These calculated values have been blurred a little, so none is exact

Formula & Case & Functional & Remark & Pair binding energy (positive = bound) for (In(Hf)-S(O)) (q = +3) formed from In(Hf) (q = -1) + S(O) (q = +4) [eV] \\
\hline
baddeleyite-type HfO₂ & sulfur-indium pair (S(O)–In(Hf)) & approximate hybrid DFT (HSE06) & a level of In_Hf–S_O may be missing & 1.54 \\